Estimates, from a fitted model

Each compound, then its ML-estimated refractive index
Nd₃O₁₅Sc₃Y₄, 2.04
Ag₂BiI₄, 2.90
CaKSb, 2.73
O₁₂Rb₂S₃Zn₂, 1.57
Ca₁.₀₃Mn₀.₇₈₉₆Cr₀.₀₅₀₄Mg₀.₁₁₅Fe₀.₀₁₅C₂O₆, 1.70
Cl₁₅Co₃K₃Tl₂, 1.74
Sr2Fe2CuO6, 2.36
Cs₂O₁₂W₃Zn₂, 1.80
Cd₂F₅K, 1.48
La2O2(CN2), 2.02
AlBaF₃H₂S₂, 1.76
CH₂IO₃Sr, 1.77
Rb₂Mn₂S₂.₂₆Se₀.₇₄O₁₂, 1.61
Mo₃S₁₂Y₂, 2.69
Zr0.93S0.7Se1.3, 3.54
Na₃GaF₆ (sodium hexafluorogallate), 1.35